Approximate values from a learned model for known or invented materials (not first-principles results)

When the interface of BiAlO3 with CaTh0.5Zr0.5O3 on KTaO3(001) is calculated with an ML model of a dielectric-dependent hybrid + spin-orbit coupling (remark: this method failed a lab check), the valence band offset of BiAlO3 with respect to CaTh0.5Zr0.5O3 is 0.88 eV.
We ran ML-DFT-r2SCAN on BaMg3(P2O7)2 (P21/c, monoclinic) (remark: without LO-TO splitting) and found that its ω_max(Γ) is 1226 1/cm.
We ran ML-r2SCAN with HSE06 band edges on the Ni2Ga3/4H-SiC(0001) metal-semiconductor junction (remark: this method failed a lab check) and found that its n-type SBH is 1.30 eV.
We ran ML-r2SCAN+rVV10 with HSE06 band edges on the nickel monoaluminide (110)/ML WSSe (S side down) contact (remark: this method failed a lab check) and found that its n-type SBH is 0.56 eV.
We ran ML-DFT-r2SCAN on Zr6MnRu3Co2O2 (P4mm) and found that its enthalpy of formation is -1.11 eV per atom.
When Ba3Ca2Ti6O17 (Imma) is calculated with ML-DFT-HSE06, the electronic part of the relative permittivity (ε_el) is 5.03.
We ran ML-RPBE on the (001) surface of Al2TiSc3 (I4/mmm) and found that its RPBE-calculated hydrogen adsorption energy ΔE_H* is -0.57 eV.
We ran ML-DFT-r2SCAN on the (150) surface of Sn2SbSe3 (Immm) and found that its WF is 4.32 eV.
When Sr2NbMoO7 (Cm, monoclinic) is calculated with ML-DFT-r2SCAN, the enthalpy of formation is -2.88 eV per atom.
We ran ML-DFT-r2SCAN on the (100) surface of Ti2V3C5 (C2/m) and found that its WF is 4.11 eV.
When phosphorus on the sulfur site in strontium trisulfide (Aea2, orthorhombic) is calculated with ML-r2SCAN+rVV10 with HSE06 band edges (remark: further charges may be stable), the trap level E_t − E_v (0/1-) is 0.94 eV.
When InSe5 (Cm, monoclinic) is calculated with ML-r2SCAN+rVV10, the predicted E_gap is 0.29 eV.
When a neutral Sb vacancy in BaAu2Sb2 (P4/nmm) (Sb-rich) is calculated with ML-DFT-r2SCAN, the ΔE_f is 0.68 eV.
We ran ML-r2SCAN+rVV10 on CaGa2Se4 (P-62c) (remark: without LO-TO splitting) and found that its ω_max(Γ) is 303 1/cm.
We ran ML-r2SCAN with HSE06 band edges on the CaGe/gallium antimonide (110) metal-semiconductor junction (remark: this method failed a lab check) and found that its n-type SBH is 0.23 eV.
We ran ML-DFT-r2SCAN on amorphous Te0.68Sc0.32O1.63N0.14 (remark: a learned potential made the glass) and found that its dielectric constant κ (static) is 17.8.
We ran ML-DFT-r2SCAN on a single Hg ↔ Hf site swap in Hf4AgHg (P4/mmm, tetragonal) (charge: 0) and found that its formation energy of a close antisite pair is 1.65 eV.
We ran ML-DFT-r2SCAN on Bi2Al4O9 (Pbam) and found that its electron band mass is 0.63 m_e.
When the interface of K0.5Na0.5Nb0.5Sb0.5O3 with KTa0.25Nb0.75O3 on YInO3(001) is calculated with an ML model of a dielectric-dependent hybrid + spin-orbit coupling (remark: this method failed a lab check), the valence band offset of K0.5Na0.5Nb0.5Sb0.5O3 with respect to KTa0.25Nb0.75O3 is -0.39 eV.
When a protactinium antisite on the indium site in Ba2InPaO6 (Fm-3m, cubic) (growth conditions giving the lowest defect formation energy) is calculated with ML-r2SCAN with HSE06 band edges (remark: further charges may be stable), the formation energy with the Fermi level at midgap is -0.70 eV.
When NaLi5GeHWN5 (I-4, tetragonal) is calculated with ML-DFT-HSE06, the predicted E_gap is 4.32 eV.
We ran ML-DFT-r2SCAN on the VPt/aluminum arsenide (001) metal-semiconductor junction and found that its interface energy per unit area is 0.81 J/m^2.
When CeHfO2N (Pna21, orthorhombic) is calculated with ML-DFT-r2SCAN, the ε_s is 36.9.
When the PmAl3 (10-11) surface (R-3m, rhombohedral) is calculated with ML-DFT-PBEsol, the WF is 3.46 eV.